Estimates for ideal, clean interfaces

Crystal  Method  Remark  Work of separation W_sep [J/m2]
monoclinic Pt₃Si (111̄) grown on hexagonal Mg (0001)  surrogate r²SCAN+rVV10  -  3.1
face-centered cubic Pt (100) grown on tetragonal Cu₂WS₄ (001)  surrogate r²SCAN+rVV10  this method failed a lab check: work of separation  1.6
cubic YH₂ (111) grown on D019 Ti₃Al (0001)  surrogate r²SCAN+rVV10  -  2.3
bixbyite Dy₂O₃ (110) grown on orthorhombic NaAlF₄ (010)  surrogate r²SCAN+rVV10  -  1.4
bct In (110) grown on tetragonal NbRu (111)  surrogate r²SCAN+rVV10  -  3.3
P3112 V6C5(0001) on Pmmn CuTe(001)  surrogate r²SCAN+rVV10  -  0.8
orthorhombic YFeO₃ (100) grown on cubic AlP (110)  surrogate r²SCAN+rVV10  -  2.2
BaSO₄ (100) (baryte type) with a Na (110) overlayer  surrogate r²SCAN+rVV10  this method failed a lab check: a work of adhesion's change between two substrates  0.7
face-centered cubic Pb (100) grown on cubic CoGa (110)  surrogate r²SCAN+rVV10  -  1.6
orthorhombic CrB (010) grown on tetragonal Ba₂Nb₅O₉ (001)  surrogate r²SCAN+rVV10  -  4.2
L12-ordered CuAu₃ (110) grown on orthorhombic WTe₂ (001)  surrogate r²SCAN+rVV10  -  1
P63/mmc Co(10-10) on Im-3m Cs(110)  surrogate r²SCAN+rVV10  -  1.1
cubic ScPt (110) grown on rhombohedral GaBO₃ (101̄1)  surrogate r²SCAN+rVV10  this method failed a lab check: work of separation  1.8
B1 ErAs (100) grown on cubic LaNi₂ (110)  surrogate r²SCAN+rVV10  -  2
face-centered cubic Al (110) grown on B2 NdHg (110)  surrogate r²SCAN+rVV10  -  1.8
hexagonal Hf₃Al₃C₅ (0001) grown on L12 ScRh₃ (100)  surrogate r²SCAN+rVV10  -  4.8
tetragonal CuInSe₂ (110) grown on tetragonal Zn₃P₂ (100)  surrogate r²SCAN+rVV10  -  1.2
rhombohedral Bi₃Se₄ (0001) grown on face-centered cubic Pt (100)  surrogate r²SCAN+rVV10  -  2.3
cubic YIr₂ (111) grown on hexagonal WS₂ (0001)  surrogate r²SCAN+rVV10  this method failed a lab check: work of separation  1.6
Y(0001) on OsB2(210) (ruthenium diboride structure)  surrogate r²SCAN+rVV10  this method has passed no lab check, and failed one on pairs that react  3.9
hexagonal close-packed Lu (0001) grown on cubic TiN (100)  surrogate r²SCAN+rVV10  -  2.6
monoclinic NbSb₂ (201̄) grown on cubic CoSi (110)  surrogate r²SCAN+rVV10  -  1.7
Fm-3m CdF2(111) on Fm-3m CaO(100)  surrogate r²SCAN+rVV10  -  1
TiAl(101) on CaWO4(112) (scheelite structure)  surrogate r²SCAN+rVV10  this method failed a lab check: a work of adhesion's change between two substrates  1.5